Estimated by a model fitted to DFT

Crystal & Method & Remark & Work of separation [J/m²] \\
\hline
P63/mmc K3Sb(10-10) on R3m InSe(0001) & ML-predicted r2SCAN+rVV10 & - & 0.28 \\
ZrC (100) (Fm3̄m) covered by V₂C (111) (Pbcn) & ML-predicted r2SCAN+rVV10 & - & 3.18 \\
RbSmSe₂ (101̄1) (R3̄m) covered by HfZrO₄ (101) (P1̄) [baddeleyite (-101)] & ML-predicted r2SCAN+rVV10 & - & 0.91 \\
Pm-3m LaSn3(100) on Cmce P(010) & ML-predicted r2SCAN+rVV10 & this method failed a lab check: work of separation & 1 \\
Ti₃O (101̄0) (P3̄1c) covered by LiPd (101̄1) (P6̄m2) & ML-predicted r2SCAN+rVV10 & - & 2.69 \\
NaHoS₂ (0001) (R3̄m) covered by TiAl₃ (112) (I4/mmm) & ML-predicted r2SCAN+rVV10 & this method failed a lab check: work of separation & 0.46 \\
K₂SiF₆ (110) (Fm3̄m) covered by Ta (110) (Im3̄m) & ML-predicted r2SCAN+rVV10 & this method failed a lab check: work of separation & 0.43 \\
Th₂N₂Te (101) (I4/mmm) covered by Sc₅Ge₃ (0001) (P6₃/mcm) & ML-predicted r2SCAN+rVV10 & this method failed a lab check: work of separation & 1.88 \\
I4/mmm TiH2(101) on Im-3m Ta(111) & ML-predicted r2SCAN+rVV10 & - & 2.99 \\
Al₅C₃N (0001) (P6₃/mmc) covered by HfSe₂ (0001) (P3̄m1) & ML-predicted r2SCAN+rVV10 & - & 0.37 \\
Pm-3m VTc(111) on F-43m ZnTe(111)B & ML-predicted r2SCAN+rVV10 & this method failed a lab check: work of separation & 2.5 \\
NdMg₂ (110) (Fd3̄m) covered by Mo₂N (001) (I4₁/amd) & ML-predicted r2SCAN+rVV10 & - & 2.53 \\
Cmcm ScGe(111) on Pnma BaCu2Se2(001) & ML-predicted r2SCAN+rVV10 & this method failed a lab check: work of separation & 1.62 \\
NdAlO₃ (011̄2) (R3̄c) covered by MgAg (100) (Pm3̄m) & ML-predicted r2SCAN+rVV10 & this method failed a lab check: work of separation & 1.15 \\
Lu (0001) (P6₃/mmc) covered by PrMg₂ (111) (Fd3̄m) & ML-predicted r2SCAN+rVV10 & - & 2.15 \\
SrHfO₃ (101) (Pnma) covered by AgBr (100) (Fm3̄m) & ML-predicted r2SCAN+rVV10 & - & 1 \\